{"formula": "amorphous Sn0.96Ta0.04O0.79N0.82", "xc": "ML-r²SCAN", "remark": "a learned potential made the glass", "static dielectric constant": 22.5}
{"formula": "InAu3S6", "sg": "R3m, rhombohedral", "case": "temp. 300 K", "xc": "ML-r2SCAN+rVV10", "isotopically pure lattice thermal conductivity [W/(m K)]": 2.80}
{"formula": "interface between IrSn2 and InGaP2(110)", "xc": "ML-r²SCAN", "interface energy [J/m²]": 0.85}
{"formula": "gallium antimonide/InP0.0625As0.9375 interface on In0.1875Ga0.8125Sb(001)", "xc": "ML-HSE06 + SOC", "remark": "this method failed a lab check", "hole barrier from the first layer into the second [eV]": 0.53}
{"formula": "Nb2ZrC2(103) surface", "sg": "Immm, orthorhombic", "xc": "ML-RPBE", "adsorption energy of C by RPBE [eV]": -0.27}
{"formula": "InSbS3(001) covered by zinc cyanamide (110)", "xc": "ML-r2SCAN+rVV10 with HSE06 band edges", "valence offset (film less substrate) [eV]": -0.40}
{"formula": "amorphous Mo53B29Fe11W7", "xc": "ML-r²SCAN", "remark": "a learned potential made the glass", "formation energy [eV/atom]": 0.04}
{"formula": "cobalt aluminide (110) on top of bismuth oxychloride (001) (matlockite structure)", "xc": "ML-r2SCAN+rVV10", "remark": "this method failed a lab check", "work of separation [J/m²]": 0.36}
{"formula": "Ca2Sr3O5", "sg": "Immm, orthorhombic", "case": "temp. 300 K", "xc": "ML-r²SCAN", "isotopically pure lattice thermal conductivity [W/(m K)]": 6.3}
{"formula": "indium(101) on top of tin monoxide (001) (litharge structure)", "xc": "ML-r2SCAN+rVV10 with HSE06 band edges", "electron barrier [eV]": -0.36}
{"formula": "monolayer GeSe on ZrSiTe", "xc": "ML-r2SCAN+rVV10", "unrelaxed work of separation [J/m²]": 0.33}
{"formula": "HfLiCsTe3", "sg": "Cmcm, orthorhombic", "xc": "ML-r2SCAN+rVV10", "remark": "without LO-TO splitting", "highest zone-center phonon [cm⁻¹]": 308}
{"formula": "C14H16N2OS", "sg": "P2_1, monoclinic", "xc": "ML-r2SCAN+rVV10", "formation energy [eV per atom]": -0.09}
{"formula": "In0.125Ga0.875P/Zn0.3125Mg0.6875S on GaP(001)", "xc": "ML-HSE06 + SOC", "remark": "this method failed a lab check", "hole barrier from the first layer into the second [eV]": 1.73}
{"formula": "vanadium in nickel at 500 K", "xc": "ML-r²SCAN", "free energy of segregation to grain boundaries [eV]": -0.19}
{"formula": "Mg2Sb2O7", "sg": "Imma", "xc": "ML-r2SCAN+rVV10", "formation energy [eV per atom]": -2.15}
{"formula": "amorphous Si51As33Al16 oxide", "xc": "ML-r²SCAN", "remark": "a learned potential made the glass", "static dielectric constant": 4.98}
{"formula": "Ga2NaKSb8", "sg": "Pmn2_1, orthorhombic", "xc": "ML-r2SCAN+rVV10", "hole mass [m_e]": 0.46}
{"formula": "amorphous Ta2O5–Lu2O3–Al2O3 (59 mol% Ta2O5, 30 mol% Lu2O3, 11 mol% Al2O3)", "xc": "ML-r2SCAN+rVV10", "remark": "a learned potential made the glass", "Young's modulus [GPa]": 102}
{"formula": "Li3BS3", "sg": "Pnma, orthorhombic", "case": "substitutional Co impurity at the Li site", "xc": "ML-r2SCAN with HSE06 band edges", "remark": "further charges may be stable", "transition level above valence band (+1/0) [eV]": 2.06}
{"formula": "Co4Te3Se", "sg": "P-43m", "xc": "ML-r²SCAN", "electronic permittivity": 12.1}
{"formula": "V2Ca2O7", "sg": "Ima2, orthorhombic", "xc": "ML-r²SCAN", "shear modulus [GPa]": 60}
{"formula": "CuTiN2O7", "sg": "C2/c, monoclinic", "xc": "ML-PBEsol+U", "electronic permittivity": 4.35}
{"formula": "amorphous Ge13Te71Se16", "xc": "ML-r²SCAN", "remark": "a learned potential made the glass", "static dielectric constant": 26.7}
{"formula": "Al0.3125In0.6875P/Mg0.625Hg0.375S interface on Ge(001)", "xc": "ML-HSE06 + SOC", "remark": "this method failed a lab check", "hole barrier from the first layer into the second [eV]": 0.95}
{"formula": "a-Al2O3 with a MoW metal gate", "xc": "ML-r²SCAN", "remark": "a learned potential made the glass", "unrelaxed work of separation [J/m²]": 2.34}
{"formula": "Ti20Ge4C9N14O3", "sg": "C2/m, monoclinic", "case": "C_O + O_C antisite pair, charge: 0", "xc": "ML-r²SCAN", "energy to exchange two nearby atoms [eV]": -0.14}
{"formula": "amorphous Ta48Hf35Sr12Cr5 oxide", "xc": "ML-r2SCAN+rVV10", "remark": "a learned potential made the glass", "density [g/cm³]": 7.76}
{"formula": "Pt2PdIr", "sg": "Fmmm", "xc": "ML-r²SCAN", "bulk modulus [GPa]": 267}
{"formula": "Pa2PoO7(10-10) surface", "sg": "R-3m, rhombohedral", "xc": "ML-r²SCAN", "surface energy [J/m²]": 0.78}
{"formula": "C7H4IN", "sg": "P2_1/c, monoclinic", "xc": "ML-r2SCAN+rVV10", "shear modulus [GPa]": 4.9}
{"formula": "aluminum(001) on top of hafnium carbide (001) (rock salt structure)", "xc": "ML-r2SCAN+rVV10", "remark": "this method failed a lab check", "work of separation [J/m²]": 2.09}